compound, space group, case, theory, remark, result
O₆Sc₂W, P2₁/c, (100) surface plane, ML-r²SCAN, -, ionization potential 7.6 eV
Rh(111)/MgO(110) (rock salt type) interface, -, -, ML-r2SCAN+rVV10, this method failed a lab check, work of separation 2.1 J/m²
BaO₅PtSm₂, P4/mbm, Oᵢ, ML-r2SCAN with HSE06 band edges, further charges may be stable; 4f levels left out, transition level above valence band (0/-1) 1.5 eV
I₂MgO₆, P2₁, (010) surface plane, ML-r²SCAN, -, surface energy 0.5 J/m²